* Mg₇Ta₈MoRh₂ (space group P4₁, #76), molybdenum–magnesium anti-site defect pair, charge: 0: ML-r2SCAN meta-GGA energy required to interchange two atoms on nearby lattice sites 1.00 eV
* amorphous Ba38B32Al30 oxide: ML-r2SCAN with HSE06's shift (remark: a learned potential made the glass; this method failed a lab check) predicted band gap energy by the Tauc method 5.62 eV
* Ta₃Mn₇Zn (space group P2/m, #10): ML-vdW-DF-cx predicted electronic band gap 0.00 eV
* Sm₃SiO₆Cl(100) surface (space group P2₁, #4): ML-r2SCAN meta-GGA (remark: 4f levels left out) ionization energy 6.25 eV